Machine-learning estimates, not calculations

P63/mmc CaIn2P2 (0001)/F-43m AlP (110) interface / ML-estimated r2SCAN+rVV10 / work of separation: 1.37 J/m²
Fm-3m SrTe (100)/P212121 Ag2SiO3 (001) interface / ML-estimated r2SCAN+rVV10 / work of separation: 1.15 J/m²
P63/mmc Hf2S (10-10)/Fm-3m SnTe (100) interface / ML-estimated r2SCAN+rVV10 (remark: this method failed a lab check: work of separation) / work of separation: 1.52 J/m²
R-3m NaLuS2 (10-14)/Pnma SrHfO3 (001) interface / ML-estimated r2SCAN+rVV10 / work of separation: 0.94 J/m²
P-3m1 Ni2In3 (10-10)/Im-3m Nb (110) interface / ML-estimated r2SCAN+rVV10 / work of separation: 3.33 J/m²
Pm-3m LuMg (110)/P42/mnm IrO2 (101) interface / ML-estimated r2SCAN+rVV10 / work of separation: 5.46 J/m²
P4/mbm V3B2(100) on Pm-3m YbIn(100) / ML-estimated r2SCAN+rVV10 / work of separation: 3.27 J/m²
Mo(110) on C(0001) (graphite structure) / ML-estimated r2SCAN+rVV10 (remark: this method failed its lab check) / work of separation: 0.91 J/m²
P63/m Nb3S4(10-10) on Pbcn W2C(010) / ML-estimated r2SCAN+rVV10 / work of separation: 2.61 J/m²
P21 HfZrO4 (001) [ferroelectric hafnia (100)]/Fm-3m Rb2TeCl6 (100) interface / ML-estimated r2SCAN+rVV10 / work of separation: 0.36 J/m²
P42/mnm TaO2 (100)/Pm-3n W (110) interface / ML-estimated r2SCAN+rVV10 / work of separation: 2.37 J/m²
P4/mmm CoPt(100) on I41/a CaMoO4(001) / ML-estimated r2SCAN+rVV10 (remark: this method failed a lab check: work of separation) / work of separation: 1.38 J/m²
Fd-3m LiGa (111)/Fm-3m ScB12 (100) interface / ML-estimated r2SCAN+rVV10 / work of separation: 2.19 J/m²
I41/a BaMoO4 (112)/I-42m Cu2HgGeS4 (001) interface / ML-estimated r2SCAN+rVV10 / work of separation: 0.48 J/m²
Ti(0001) on LaPO4(001) (monazite structure) / ML-estimated r2SCAN+rVV10 (remark: this method failed a lab check: a work of adhesion's change between two substrates) / work of separation: 1.51 J/m²
Cmmm BiTi8O7 (010)/R-3m RbLaS2 (0001) interface / ML-estimated r2SCAN+rVV10 (remark: this method failed a lab check: work of separation) / work of separation: 0.47 J/m²